Machine-learning estimates (not calculations):

monoclinic Sc2SiO5 [C2/c, #15], at T = 300 K; ML-r²SCAN; isotopically pure lattice thermal conductivity 3.9 W m⁻¹ K⁻¹
orthorhombic Ca2Al2Ga4O11 [Cmmm, #65]; ML-r²SCAN; electron effective mass 0.38 m₀
orthorhombic Sr3AlAs3 [Cmce, #64], point defect O_As; ML-r2SCAN+rVV10 with HSE06 band edges (remark: further charges may be stable); (0/+) thermodynamic transition level above the valence band edge 1.50 eV
orthorhombic ScAuZn4 [Imma, #74]; ML-r²SCAN; predicted E_gap 0.00 eV
tetragonal ZnRe2O8 [P4122, #91]; ML-HSE; predicted E_gap 5.29 eV
orthorhombic NbFe3C2 [Imma, #74], (110) facet; ML-r²SCAN; work function Φ 4.16 eV
cubic Sc3ZrRh4SbTe3 [P-43m, #215], point defect H_i; an ML model of the study of a defect (r2SCAN, against HSE06's band edges) (remark: further charges may be stable); defect formation energy E_f (E_F at midgap, most favorable chemical potentials) 1.78 eV
trigonal ordered Mg0.25Zn0.75SO4 [P-3m1, #164]; ML-HSE; predicted E_gap 6.49 eV
Sr0.5Pb0.5Zr0.75Ti0.25O3/BaxPb1−xTiO3 (x = 0.5), strained to Y0.5Bi0.5Sc0.5Lu0.5O3 (001); an ML model of a dielectric-dependent hybrid with spin–orbit coupling (remark: this method failed a lab check); CBM of the second layer relative to the first layer -0.99 eV
orthorhombic BaFGa4 [Immm, #71]; ML-r²SCAN; B_0 52 GPa
a-La27C21H52 (density 2.086 g/cm³); ML-r2SCAN+rVV10 (remark: a learned potential made the glass); elastic modulus 75 GPa
LaAlO3 [Cmcm], Zr on La's site; ML-DD-RSH-CAM (remark: further charges may be stable); acceptor ionization energy (-/0) 7.23 eV
TiTe2/ML α-In2Se3 (tetrahedral In down) junction; ML-r2SCAN+rVV10 with HSE06 band edges (remark: this method failed a lab check); barrier height Φ_Bn 1.00 eV
LaZrSc2Pd2Ru6 [P3]; ML-r²SCAN; formation energy -0.41 eV/atom
rhombohedral KCdRhSBr4 [R-3, #148]; ML-r²SCAN; predicted E_gap 1.66 eV
orthorhombic Ir6ZnGa5 [Cmmm, #65]; ML-r²SCAN; plasma frequency 5.26 eV
NbN (100)/ML HfSe2 junction; ML-r2SCAN+rVV10; W_ad (unrelaxed) 1.27 J/m²
monoclinic ordered Na0.75Li0.25GaSi2O6 [P2, #3]; ML-HSE; predicted E_gap 6.52 eV
NaTaO3/LaScxLu1−xO3 (x = 0.75), strained to La0.5Bi0.5Al0.25Sc0.75O3 (001); an ML model of a dielectric-dependent hybrid with spin–orbit coupling (remark: this method failed a lab check); CBM of the second layer relative to the first layer 2.37 eV
orthorhombic Cu2GeSeS2 [Pmmn, #59], V_Se migration, ion charge: 1, path: the easiest; ML-HSE06 on a learned potential's paths; barrier height for migration 0.92 eV
trigonal Mg7SnGeTe2P6 [P3, #143]; ML-r2SCAN+rVV10; shear modulus G 23.4 GPa
orthorhombic BiO(NO3) [Cmme, #67], (101) facet; ML-r²SCAN; valence band maximum below the vacuum level 7.33 eV
orthorhombic GaVO4 [Cmcm, #63], point defect Fe_Ga; ML-r2SCAN with HSE06 band edges (remark: further charges may be stable); acceptor ionization energy (-/0) 3.50 eV
tetragonal YZrRuSi2 [I-4m2, #119]; ML-r²SCAN; plasma frequency 3.45 eV